At the ML-r2SCAN level, Y₃AgAu₂Mn₂In in Amm2 shows a reflectivity (550 nm) of 52.4 %.
According to ML-r2SCAN, CaNi3AgB in P6/mmm has a reflectivity (550 nm) of 56.1 %.
According to ML-r2SCAN, La₂₁Mn₈Sn₇O₁₂ in Fm-3m has a reflectivity (550 nm) of 39.9 %.
According to ML-r2SCAN, ordered MoGa₀.₂Al₀.₈ in P4/mmm has a reflectivity (550 nm) of 49.5 %.
According to ML-r2SCAN, Zr₂Co₃Ni in R-3 has a reflectivity (550 nm) of 60.1 %.
According to ML-r2SCAN, YNi₅Ga₄ in P4/mmm has a reflectivity (550 nm) of 48.4 %.
At the ML-r2SCAN level, ZrSbN₂ in I4₁/amd shows a reflectivity (550 nm) of 39.4 %.
According to ML-r2SCAN, TaVMo₈W₈ in P-3m1 has a reflectivity (550 nm) of 55.8 %.
At the ML-r2SCAN level, Mg₄Au₄Sn in I4/mmm shows a reflectivity (550 nm) of 81.6 %.
According to ML-r2SCAN, Y₂ZrHg₃ in I4/mmm has a reflectivity (550 nm) of 50.9 %.
According to ML-r2SCAN, Cr₃CuAs₂W in Im-3m has a reflectivity (550 nm) of 51.6 %.
At the ML-r2SCAN level, Nb₁₂PtAl₃ in C2 shows a reflectivity (550 nm) of 61.8 %.
At the ML-r2SCAN level, Sc₂In₃Mo₄Au₆ in P2₁ shows a reflectivity (550 nm) of 55.5 %.
At the ML-r2SCAN+rVV10 level, La6AsTe5 in C2/m shows a reflectivity (550 nm) of 17.1 %.
At the ML-r2SCAN level, Pt₆AlPd in P4/mmm shows a reflectivity (550 nm) of 68.4 %.
At the ML-r2SCAN level, Au2AgAl in P4/mmm shows a reflectivity (550 nm) of 72.0 %.